These calculated values have been blurred a little, so none is exact

| compound | system | theory | result |
|---|---|---|---|
| gallium nitride GaN | In-Li pair (In_Ga–Li_Ga) | approximate HSE06 | donor level (0/+) above Ev 0.59 eV |
| Ge | P-P pair (P_Ge–P_Ge) | approximate HSE06 | donor level (0/+) above Ev 0.69 eV |
| aluminum nitride AlN | Ge-Hf pair (Ge_Al–Hf_Al) | approximate HSE06 | transition level (0/2+) above Ev 3.89 eV |
| cubic Y2O3 | Ca-Hf pair (Ca_Y–Hf_Y) | approximate HSE06 | Eb (positive means attraction) for Ca_Y^{-} + Hf_Y^{0} ⇌ (Ca_Y–Hf_Y)^{-} 0.18 eV |